PtZn/Si(100) contact by ML-r2SCAN with HSE06 band edges (remark: this method failed a lab check) → n-type barrier height 0.61 eV
Ni2B/Ge(111) contact by ML-r2SCAN with HSE06 band edges (remark: this method failed a lab check) → n-type barrier height 0.61 eV
Ti3Ir/BAs(001) contact by ML-r2SCAN with HSE06 band edges (remark: this method failed a lab check) → n-type barrier height 0.98 eV
Au2Ga/ZnS(110) contact by ML-r2SCAN with HSE06 band edges (remark: this method failed a lab check) → n-type barrier height 1.61 eV
Zr3Cu4Si2 on InP(001) by ML-r2SCAN with HSE06 band edges (remark: this method failed a lab check) → n-type barrier height 0.33 eV
LaZn/6H-SiC(000-1) contact by ML-r2SCAN with HSE06 band edges (remark: this method failed a lab check) → n-type barrier height 1.99 eV
LaIr5/Si(110) contact, with interfacial Ti by ML-r2SCAN with HSE06 band edges (remark: this method failed a lab check) → n-type barrier height 0.57 eV
MgEr/O-terminated diamond(100) contact by ML-r2SCAN with HSE06 band edges (remark: this method failed a lab check; 4f levels left out) → n-type barrier height 3.93 eV
PtBi2/ZnO(10-10) contact by ML-r2SCAN with HSE06 band edges (remark: this method failed a lab check) → n-type barrier height 0.09 eV
YTe on N-terminated diamond(001) by ML-r2SCAN with HSE06 band edges (remark: this method failed a lab check) → n-type barrier height 3.45 eV
Pt3In on β-Ga2O3(001) by ML-r2SCAN with HSE06 band edges (remark: this method failed a lab check) → n-type barrier height 1.22 eV
YGa6/Si(111) contact by ML-r2SCAN with HSE06 band edges (remark: this method failed a lab check) → n-type barrier height 0.39 eV
MgAg/AlGaN2(0001) contact by ML-r2SCAN with HSE06 band edges (remark: this method failed a lab check) → n-type barrier height 1.82 eV
PdSn on AlGaSb2(001) by ML-r2SCAN with HSE06 band edges (remark: this method failed a lab check) → n-type barrier height 0.46 eV
V2AlC/3C-SiC(110) contact by ML-r2SCAN with HSE06 band edges (remark: this method failed a lab check) → n-type barrier height 0.39 eV
Ta3Sn/CdTe(110) contact by ML-r2SCAN with HSE06 band edges (remark: this method failed a lab check) → n-type barrier height 0.15 eV
IrSn2/Ga2AsP(001) contact by ML-r2SCAN with HSE06 band edges (remark: this method failed a lab check) → n-type barrier height 1.21 eV
PtBi/GaAs(100) contact by ML-r2SCAN with HSE06 band edges (remark: this method failed a lab check) → n-type barrier height 0.76 eV
BaGe/AlGaN2(0001) contact by ML-r2SCAN with HSE06 band edges (remark: this method failed a lab check) → n-type barrier height 0.71 eV
ErH2/c-BN(001) contact by ML-r2SCAN with HSE06 band edges (remark: this method failed a lab check; 4f levels left out) → n-type barrier height 2.96 eV
Pt7Cu/InGaP2(110) contact by ML-r2SCAN with HSE06 band edges (remark: this method failed a lab check) → n-type barrier height 0.87 eV
YGe on Cd2SeTe(001) by ML-r2SCAN with HSE06 band edges (remark: this method failed a lab check) → n-type barrier height -0.21 eV
ZrTe3/4H-SiC(000-1) contact by ML-r2SCAN with HSE06 band edges (remark: this method failed a lab check) → n-type barrier height 1.76 eV
Sc2Sb/Si(111) contact by ML-r2SCAN with HSE06 band edges (remark: this method failed a lab check) → n-type barrier height 0.21 eV